Machine-learning estimates.

| compound | space group | theory | VB1–VB2 splitting [eV] |
|---|---|---|---|
| C15H10F2O | P-1, No. 2 | ML-r2SCAN+rVV10 | 0.058 |